Predictions of a model fitted to DFT for known or invented materials (not calculations):

We ran ML-PBEsol on Ca<sub>3</sub>Ta<sub>2</sub>In<sub>3</sub> in Pnma and found that its ρ(300 K) is 94 uOhm cm.